Approximate values from a learned model for possibly hypothetical materials:

## Y4In6FeRu (P-3m1)
ML-DFT-r2SCAN results
spectral reflectance R(λ) at 633 nm: 53.4 %

## Sr6Ca4H15I5 (#225)
ML-DFT-r2SCAN results
mean longitudinal optical phonon energy: 62.5 meV